ML-r2SCAN shifted to the HSE06 gap gives CsMgH2F (space group P4/mmm, No. 123) an Abbe number of 31. ML-r2SCAN shifted to the HSE06 gap gives SrEr2O4 (space group Pnma, No. 62) an Abbe number of 48. ML-r2SCAN shifted to the HSE06 gap gives CaHf3Mg3CO12 (space group P-1, No. 2) an Abbe number of 52. ML-r2SCAN shifted to the HSE06 gap gives RbGaGeO4 (space group P31c, No. 159) an Abbe number of 50. ML-r2SCAN shifted to the HSE06 gap gives Ca4Sc4Te5O5 (space group I-4) an Abbe number of 8. ML-r2SCAN+U shifted to the HSE06 gap predicts that K2Mn(AsO4)F3 (space group C2, No. 5) has an Abbe number of 27. ML-r2SCAN shifted to the HSE06 gap predicts that RbSnIO6 (space group P6_322, No. 182) has an Abbe number of 41. ML-r2SCAN shifted to the HSE06 gap predicts that AgBeVO4 (space group Pnma, No. 62) has an Abbe number of 19. ML-r2SCAN shifted to the HSE06 gap + spin-orbit coupling predicts that MgGeI4 (space group C2/m, No. 12) has an Abbe number of 8. ML-r2SCAN+rVV10 shifted to the HSE06 gap gives CsRhTe2 (space group P63/mmc) an Abbe number of 6. ML-r2SCAN+rVV10 shifted to the HSE06 gap predicts that AcLa2At2H3IBr3 (space group P-1, No. 2) has an Abbe number of 17. ML-r2SCAN+rVV10 shifted to the HSE06 gap predicts that NaLiZn2Cl6 (space group C2/c, No. 15) has an Abbe number of 45. ML-r2SCAN+rVV10 shifted to the HSE06 gap gives Sr3TeS2 (space group Immm, No. 71) an Abbe number of 13. ML-r2SCAN shifted to the HSE06 gap gives Ni2CePtO6 (space group Fm-3m, No. 225) an Abbe number of 8. ML-r2SCAN shifted to the HSE06 gap gives Li4AlIn2Ag2F15 (space group Cm, No. 8) an Abbe number of 70. ML-r2SCAN+U+rVV10 shifted to the HSE06 gap predicts that CoSb4Pd2Cl24F3 (space group P21) has an Abbe number of 12. ML-r2SCAN shifted to the HSE06 gap predicts that RaLu2Ta2O9 (space group Cmc2_1, No. 36) has an Abbe number of 37. ML-r2SCAN shifted to the HSE06 gap gives Na3La2(AlO3)3 (space group Amm2, No. 38) an Abbe number of 48. ML-r2SCAN+rVV10 shifted to the HSE06 gap gives MgScInCl6 (space group P-31c) an Abbe number of 20. ML-r2SCAN+U shifted to the HSE06 gap predicts that Ra2MnSi2O7 (space group P-42_1m, No. 113) has an Abbe number of 56. ML-r2SCAN+rVV10 shifted to the HSE06 gap predicts that Cs6Rb9BeH2Br17 (space group C2/m) has an Abbe number of 38. ML-r2SCAN shifted to the HSE06 gap predicts that K4PdGeO6 (space group C2, No. 5) has an Abbe number of 16. ML-r2SCAN+rVV10 shifted to the HSE06 gap gives Te8H10Br2N6O2Zn (space group P-1, No. 2) an Abbe number of 8. ML-r2SCAN shifted to the HSE06 gap gives Ca3GeB4O10 (space group P-1, No. 2) an Abbe number of 42.